Surrogate-model predictions for materials that may not exist (not calculations)

compound, space group, functional, largest spin moment within a sphere [μB]
Nb₄NiP (niobium nickel phosphide), P4/mcc, ML-r²SCAN, 0.2
Ca₂Ag₂USe₅ (calcium silver uranium selenide), C2/m, ML-r²SCAN+rVV10, 2.0
ZrCrGe₄ (zirconium chromium germanide), I4/mcm, ML-r²SCAN, 2.4
Cr₃CoO (chromium cobalt oxide), P2₁/m, ML-r²SCAN, 2.7
Cs3CaNp3Sb8, R-3m, ML-r²SCAN+rVV10, 3.5
Zr₆NiAg₅ intermetallic, P3₁21, ML-r²SCAN, 0.5
MnFe₂O₅ (manganese iron oxide), Cmcm, ML-r²SCAN+U, 3.9
BaCrCoP₂ (barium chromium cobalt phosphide), I4̄m2, ML-r²SCAN, 2.5